However they are worded, all statements below give machine-learned estimates of the named method's results, not calculations or measurements. Some random noise has been added.

The binding energy (neutral pair relative to its separate neutral parts, positive if bound) that surrogate HSE06 assigns to the P-on-W substitution as a nearest neighbour of an adsorbed Zn atom in monolayer WS2 is about 3.55 eV.
In the surrogate HSE06 description of H substituting for O directly beside an interstitial Pt atom in MgO (Fm-3m), the pair stabilization energy (energy saved by combining two neutral defects into a neutral complex) is 6.3 eV.
Result for an interstitial Sc atom with an interstitial Zr atom as its nearest neighbour in bulk 2H-MoS2, surrogate HSE06 level, pairing energy (isolated neutral defects minus neutral pair, positive if bound): about 0.7 eV.
At the surrogate HSE06 level, the pair binding energy for a complex of P occupying one O site and the Sc_i defect at nearest-neighbour separation in bixbyite Y2O3 (remark: all defects neutral) is about 4.8 eV.
Property: interstitial detachment energy (cost of moving the added interstitial far from the cluster, all species neutral); system: an interstitial Al atom bound to a vacancy with two B on neighbouring lattice sites in Ge; surrogate HSE06 value: about 6.05 eV.
At the surrogate HSE06 level, the binding energy (energy released when two neutral defects form a neutral pair) for an interstitial Pd atom as a nearest neighbour of the As_Ge substitutional defect in SiGe, ordered as zinc blende (the real alloy is random) is 0.7 eV.
The table lists the surrogate r2SCAN interfacial segregation energy for Cl at an interstitial site at the interface that SiGe(001) forms with amorphous La0.9Ga0.1O1.5 (remark: an idealized interface; a learned potential made the glass) as about -3.61 eV.
Entry for a single Al atom replacing Mg directly beside the Ga-on-Mg substitution in rock-salt MgO: surrogate HSE06 complex binding energy (sum of the two neutral formation energies minus that of the neutral pair) = 0.62 eV.
Based on surrogate HSE06, the pair stabilization energy (energy saved by combining two neutral defects into a neutral complex) for interstitial S paired with an interstitial B atom at nearest-neighbour distance in anatase TiO2 is estimated at 1.9 eV.
Result for an extra Mo atom between lattice sites immediately neighbouring the Bi_O substitutional defect in monoclinic HfO2, surrogate HSE06 level, pair binding energy (neutral charge states, negative if unbound): 2.89 eV.
Here the neutral complex binding energy for the Ag interstitial and one Cl atom in place of a host O atom in adjacent positions in the bixbyite Sc2O3 lattice is given by surrogate HSE06 as about -0.9 eV.
